| formula | theory | unrelaxed work of separation [J/m²] |
|---|---|---|
| graphite contact to ML PdSe₂ | ML-r2SCAN+rVV10 | 0.33 |
| monolayer WSSe (S side down) on Ru(10-10) | ML-r2SCAN+rVV10 | 1.55 |
| monolayer SnO on NbC(100) | ML-r2SCAN+rVV10 | 0.66 |
| Sc(0001) contact to ML HfS₂ | ML-r2SCAN+rVV10 | 2.69 |
| Ga(010) contact to ML WSi₂N₄ | ML-r2SCAN+rVV10 | 0.26 |
| monolayer MoSSe (Se side down) on Ga(010) | ML-r2SCAN+rVV10 | 0.38 |
| Td-MoTe₂ contact to ML PdS₂ | ML-r2SCAN+rVV10 | 0.28 |
| monolayer InSe on Mo(111) | ML-r2SCAN+rVV10 | 4.24 |
| monolayer Bi2Se3 on Au(111) | ML-r2SCAN+rVV10 | 0.64 |
| Zr(0001) contact to ML PdSe₂ | ML-r2SCAN+rVV10 | 5.59 |
| CoSi₂(110) contact to ML PtSe₂ | ML-r2SCAN+rVV10 | 1.03 |
| monolayer HfSe2 on TiSe2 | ML-r2SCAN+rVV10 | 0.25 |
| monolayer PtSe2 on Y(0001) | ML-r2SCAN+rVV10 | 3.20 |
| TiS₂ contact to ML PtS₂ | ML-r2SCAN+rVV10 | 0.26 |
| Zr(0001) contact to ML Bi₂Se₃ | ML-r2SCAN+rVV10 | 5.38 |
| PtTe₂ contact to ML ZrSe₂ | ML-r2SCAN+rVV10 | 0.28 |
| Tl(0001) contact to ML WSSe (S side down) | ML-r2SCAN+rVV10 | 0.45 |
| monolayer WSi2N4 on Zn(0001) | ML-r2SCAN+rVV10 | 0.38 |
| HfN(100) contact to ML SnS | ML-r2SCAN+rVV10 | 1.93 |
| Mo(111) contact to ML Sb₂Te₃ | ML-r2SCAN+rVV10 | 3.24 |
| Ti₃C₂Cl₂ contact to ML WS₂ | ML-r2SCAN+rVV10 | 0.29 |
| CuZn(110) contact to ML PtSe₂ | ML-r2SCAN+rVV10 | 0.92 |
| Bi(0001) contact to ML GeSe | ML-r2SCAN+rVV10 | 0.40 |
| Sb(0001) contact to ML GeSe | ML-r2SCAN+rVV10 | 0.36 |